Values estimated by a neural network

| formula | space group | system | functional | energy of adsorption E<sub>ad</sub> of chlorine at the BEEF-vdW level [eV] |
|---|---|---|---|---|
| In<sub>12</sub>Co<sub>7</sub>Ni<sub>14</sub>B<sub>13</sub> | Pmc2<sub>1</sub>, orthorhombic | (1 1 0) surface | ML-BEEF-vdW, on RPBE's structures | -1.25 |